# Surrogate-model predictions for materials that may not exist

We ran ML-HSE06 with spin-orbit coupling where it matters, over all directions on BeSiAs2 (I-42d, #122) and found that its effective mass of electrons is 0.35 m0.
When YPO4 (Pnma) is calculated with ML-HSE06 with spin-orbit coupling where it matters, over all directions, the effective mass of electrons is 2.04 m0.
We ran ML-r2SCAN+rVV10 on V6H18CaN2O7 (C2/c) and found that its effective mass of electrons is 7.0 m0.
We ran ML-r²SCAN on RbB2 (Pnma, #62) and found that its effective mass of electrons is 1.26 m0.
When Sr3AsP2 (P-62m, #189) is calculated with ML-r2SCAN+rVV10, the effective mass of electrons is 0.30 m0.
When TiW2O8 (C2/m) is calculated with ML-r2SCAN+U+rVV10, the effective mass of electrons is 0.97 m0.
We ran ML-r2SCAN+rVV10 on K3SbSe4 (R3c) and found that its effective mass of electrons is 0.78 m0.
When Ba3Bi2 (Pnma) (carriers: electrons) is calculated with ML-HSE06 with spin-orbit coupling where it matters, over all directions, the effective mass of electrons is 0.36 m0.
We ran ML-r²SCAN on SrCaCd3BF13 (P21) and found that its effective mass of electrons is 0.63 m0.
We ran ML-r2SCAN+rVV10 on C16H20CuN4O6 (I4mm, #107) and found that its effective mass of electrons is 24.1 m0.
We ran ML-r²SCAN on CaZnGa2SO3 (P1, #1) and found that its effective mass of electrons is 0.45 m0.
When LuTaO4 (C2/c, #15) is calculated with ML-r²SCAN, the effective mass of electrons is 1.79 m0.
When ZrTaO4 (C2/m, #12) is calculated with ML-r2SCAN, without spin-orbit coupling, over all directions, the effective mass of electrons is 1.34 m0.
When Sr4CaTe5 (R-3m, #166) is calculated with ML-r2SCAN+rVV10, the effective mass of electrons is 0.38 m0.
When SrBi2O4 (R-3m, #166) is calculated with ML-r2SCAN+rVV10, the effective mass of electrons is 1.11 m0.
When Tl2Zn5Ag5B3Se15 (P-1, #2) is calculated with ML-r2SCAN+rVV10, the effective mass of electrons is 0.184 m0.
We ran ML-r2SCAN+rVV10 on PbTm2Se4 (I-42d, #122) and found that its effective mass of electrons is 0.68 m0.
When Ra2SrSeO6 (Fm-3m) is calculated with ML-r²SCAN, the effective mass of electrons is 0.46 m0.
When YbCoB5O10 (P2_1/c, #14) is calculated with ML-r2SCAN+U, the effective mass of electrons is 46 m0.
We ran ML-r²SCAN on Sr2BiTaO6 (P4mm) and found that its effective mass of electrons is 0.53 m0.
When K10O3F4 (P1, #1) is calculated with ML-r2SCAN+rVV10, the effective mass of electrons is 0.53 m0.
When C15H30O4 (P1, #1) is calculated with ML-r2SCAN+rVV10, the effective mass of electrons is 4.6 m0.
We ran ML-r2SCAN+rVV10 on HgCdBr2 (R-3m, #166) and found that its effective mass of electrons is 0.38 m0.
We ran ML-r2SCAN, without spin-orbit coupling, over all directions on Cu6Cd3SnGe2S12 (I-42m, #121) and found that its effective mass of electrons is 0.143 m0.
We ran ML-r2SCAN+rVV10 on Sn14H15N3O4 (P-1) and found that its effective mass of electrons is 0.80 m0.
When NaCl-type BaPo is calculated with ML-r²SCAN, the effective mass of electrons is 0.35 m0.
When LiZr2ScNb6Ga3N17 (P3) is calculated with ML-r²SCAN, the effective mass of electrons is 0.99 m0.
When BaRhRuO6 (P312, #149) is calculated with ML-r²SCAN, the effective mass of electrons is 4.0 m0.
When Ra2Ti6O11N2 (P21) is calculated with ML-r²SCAN, the effective mass of electrons is 5.5 m0.
When YMoS3 (R-3, #148) is calculated with ML-r2SCAN+rVV10, the effective mass of electrons is 1.43 m0.
When Ca2ZnLi2F14 (Pc, #7) is calculated with ML-r2SCAN+U, the effective mass of electrons is 9.7 m0.
We ran ML-r2SCAN+U on Mo2OBr2 (C2/m, #12) and found that its effective mass of electrons is 2.36 m0.